Predictions of a model fitted to DFT for real and hypothetical materials (not calculations):

| Crystal | Space group | System | Functional | Remark | Result |
|---|---|---|---|---|---|
| LuPb on amorphous ZrO2 | - | - | ML-DFT-r2SCAN | a learned potential made the glass; this method failed a lab check | effective metal work function 3.5 eV |
| Rb2AgSnOF5 | I4mm | - | ML-DFT-HSE06 | - | predicted E_gap 3.0 eV |
| GeSe2 (germanium diselenide) | I-42d | (103) surface plane | ML-DFT-r2SCAN | - | γ_surf 0.4 J/m2 |
| Rh(110)/ML GaSe | - | - | ML-r2SCAN+rVV10 | - | work of separation without relaxation 1.3 J/m2 |
| Cs3KHg2F9 | Fmmm | - | ML-DFT-HSE06 | - | predicted E_gap 0.0 eV |
| Nb8Ir | I4/mmm | - | ML-DFT-PBEsol | - | rigidity modulus 59 GPa |
| a-SiSrON (28.5 at.% Si, 11.1 at.% Sr, 44.7 at.% O and 15.7 at.% N) | - | - | ML-r2SCAN+rVV10 | a learned potential made the glass | E 86 GPa |
| film of NaBr(100) on Ta4N5(100) | - | - | ML-r2SCAN+rVV10 | this method failed a lab check | ideal work of separation 0.6 J/m2 |
| Zr2N2S(0001)/Sr2Sn(100) heterostructure | - | - | ML-r2SCAN+rVV10 with HSE06 band edges | - | Ev(Zr2N2S) - Ev(Sr2Sn) -1.6 eV |
| a-SiBON (35.8 at.% Si, 1.5 at.% B, 40.8 at.% O and 22 at.% N) | - | - | ML-r2SCAN+rVV10 | a learned potential made the glass | E 123 GPa |
| amorphous silicon phosphorus aluminum oxide (Si0.82P0.14Al0.04O2.05) | - | - | ML-r2SCAN with HSE06's shift | a learned potential made the glass; this method failed a lab check | predicted band gap energy by the Tauc method 7.8 eV |
| Ca2CuIrO6 | C2/m | - | ML-DFT-r2SCAN | - | rigidity modulus 45 GPa |